Predictions of a model fitted to DFT:

At the ML model of the study of adsorption in HSE06 (starting from r2SCAN's structures) level, a (100) slab of monoclinic AlGaO3 (space group No. 11) shows a HSE06 ΔE_ads(H) of 2.06 eV. At the ML-r2SCAN+rVV10 level, a (11-1) slab of monoclinic NiNbFr2S4 (space group No. 3) shows a surface energy σ of 0.26 J m-2. According to ML-r2SCAN, tetragonal V4Ni2Mg (space group No. 136) has a B_0 of 148 GPa. According to ML-r2SCAN+rVV10 with HSE06 band edges, hexagonal CuAlO2 (11-20)/BiTaO4 (010) has a valence band offset ΔE_v (positive if lower in the substrate) of 1.46 eV. According to ML-r2SCAN, a (0001) slab of rhombohedral Ta2Ga2PbSr3O12 (space group No. 148) has an ionization potential of 4.93 eV. According to ML-r2SCAN+rVV10 with HSE06 band edges, the Ta (110)/orthorhombic perovskite-type YAlO3 (100) interface has a Φ_Bn of 2.71 eV. According to ML-r2SCAN, orthorhombic In2IrSc (space group No. 63) has an electron-phonon resistivity at 300 K of 33.2 μΩ·cm. According to ML-r2SCAN+U, tetragonal MnSrSi4O10 (space group No. 130) has a ΔH_f of -3.06 eV atom⁻¹.